# Estimates from a network trained on simulations (not simulated directly)

Q: What does ML-r²SCAN give for CaCu2Zn (Pmmn)?
A: The visible light transmission (VLT) through a 10 nm film is 43.3 %.

Q: What does ML-r²SCAN give for orthorhombic BiO7Ru2 (I212121, No. 24)?
A: The specific heat at constant volume at 298 K is 0.359 kJ/(kg K).

Task: estimate the ML-r²SCAN+rVV10 result for non-crystalline (SiO2)0.545(Ta2O5)0.145(MgO)0.242(Al2O3)0.067 (remark: a learned potential made the glass).
Answer: mean cation coordination number 4.56

Q: What does ML-r²SCAN+rVV10 with HSE06 band edges give for a Pm-3m YAg(111) contact to P212121 BeO2H2(001), lattice match 3 (remark: this method failed a lab check)?
A: The φ_Bp is 6.09 eV.